# A fitted model's guesses for possibly hypothetical materials (not simulated directly)

formula; space group; system; method; remark; result
InAs(001) contacted by MgRh; -; -; ML-r2SCAN with HSE06 band edges; this method failed a lab check; electron barrier height -0.41 eV
HfO2; P21/c; (11-1) surface; ML-r2SCAN+rVV10; -; ionization energy 6.89 eV
Sr0.5Pb0.5TiO3/La0.5Y0.5ScO3 on a (001) Sr0.5Pb0.5Zr0.5Sn0.5O3 substrate; -; -; an ML model of a dielectric-dependent hybrid+SOC; this method failed a lab check; barrier height for holes going from Sr0.5Pb0.5TiO3 to La0.5Y0.5ScO3 0.92 eV
P63/mmc NiAs(10-10) on Pca21 PtGeSe(010); -; -; ML-r2SCAN+rVV10 with HSE06 band edges; this method failed a lab check; electron barrier height 0.31 eV
Pm-3m TiTc(110) on P63/mmc MnTe(10-12); -; -; ML-r2SCAN+rVV10; this method failed a lab check; work of separation W_sep 2.43 J/m2
barium strontium manganese oxide BaSrMn2O5; Pbam, No. 55; -; ML-r2SCAN+U; -; effective mass (holes) 4.2 m_0
SnRhGa; Pnma; (210) surface; ML-r²SCAN; -; work function 4.44 eV
amorphous Bi0.41Si0.34Hf0.25O1.795; -; -; ML-r²SCAN; a learned potential made the glass; static relative permittivity 15.4
amorphous SiO2/HfO2 interface modified by an oxide layer of 50 at.% Ga and 50 at.% Yb on a cation basis; -; -; ML-r²SCAN; "a learned potential made the glass; this method failed a lab check; the HfO2 is largely crystalline"; Vth change -0.069 V
amorphous Hf77Ti14P9 oxide; -; -; ML-r²SCAN; a learned potential made the glass; static relative permittivity 17.8
AlP(110) with a MgMoN2(0001) overlayer; -; -; ML-r2SCAN+rVV10 with HSE06 band edges; -; barrier height for holes going from MgMoN2 to AlP 1.99 eV
Ba2U2O7; Imma; (101) surface, from the bulk band edges; ML-r²SCAN; -; ionization energy 3.75 eV
amorphous Zr0.45Y0.43Ti0.12; -; -; ML-r²SCAN; a learned potential made the glass; dens. 5.31 g/cm^3
FGd2Ge; Amm2, No. 38; neutral F monovacancy (VF), F-rich conditions; ML-r²SCAN; -; defect formation energy 5.52 eV
O3SeSr2Zn2; R3m, No. 160; -; ML-r²SCAN; -; ε∞ (r2SCAN) 4.32
Au3Ba/SiO2; -; -; ML-r²SCAN; a learned potential made the glass; unrelaxed W_sep 1.19 J/m2